Machine-learning estimates, not calculations

{"formula": "ZnTe", "case": "diffusing Lu interstitials with charge +3, zinc-blende", "xc": "estimated HSE06", "diffusion barrier [eV]": 1.4}
{"formula": "SiC", "sg": "F-43m", "case": "oxygen migration by the interstitial mechanism, 3C, charge +2", "xc": "ML-predicted r2SCAN", "energy barrier for diffusion (excluding formation) [eV]": 3.39}
{"formula": "MgO", "sg": "Fm-3m", "case": "interstitial manganese diffusion, rock-salt, charge +1", "xc": "surrogate r2SCAN", "long-range migration barrier [eV]": 0.38}
{"formula": "GaN", "sg": "P63mc", "case": "Mn_int in the +3 charge state, wurtzite", "xc": "estimated r2SCAN", "hopping barrier for long-range diffusion [eV]": 1.35}